# Surrogate-model predictions for possibly hypothetical materials

Calculations on BaLa2O4 [No. 150] with ML-r2SCAN meta-GGA yield an αV/3 at 300 K of 11 ×10⁻⁶ K⁻¹. With ML-r2SCAN and r2SCAN+rVV10, we obtain for Ba2AlIN2 [No. 166] a total (electronic + ionic) dielectric constant of 15. With ML-r2SCAN+rVV10 with HSE06 band edges, we obtain for monoclinic Bi2Se3O10 (100) on a monoclinic Ga2O3 (100) substrate a valence band offset (film relative to the substrate) of -0.7 eV. With ML-HSE06 with spin–orbit coupling, we obtain for the ZnS0.5625Se0.125Te0.3125/Al0.5Ga0.5As0.8125Sb0.1875 interface, pseudomorphic on GaAs(001) (remark: this method failed a lab check) a valence band offset (first layer relative to the second layer) of -0.7 eV.